Values estimated by a neural network:

| crystal | symmetry | system | method | VBM depth below vacuum [eV] |
|---|---|---|---|---|
| YGaS<sub>2</sub> | C2 | (001) surface plane | ML-r2SCAN+rVV10 | 5.32 |